# A fitted model's guesses for possibly hypothetical materials (not calculations)

When Al<sub>3</sub>RuCa<sub>2</sub> in No. 194 is calculated with ML-DFT (r2SCAN), the elastic stiffness constant C<sub>13</sub> is 47 GPa.
We ran ML-DFT (r2SCAN) on V<sub>4</sub>Ga<sub>3</sub>Si<sub>2</sub>Ge<sub>2</sub>Mo<sub>2</sub> in No. 65 and found that its elastic stiffness constant C<sub>13</sub> is 100 GPa.
When Mo<sub>3</sub>V<sub>2</sub>ZrB<sub>4</sub> in No. 38 is calculated with ML-DFT (r2SCAN), the v<sub>l</sub> is 8.2 km/s.
When Au<sub>6</sub>Pt<sub>9</sub>Pd<sub>15</sub>Ir<sub>10</sub> in No. 44 is calculated with ML-DFT (r2SCAN), the spin polarisation of the current is 7 %.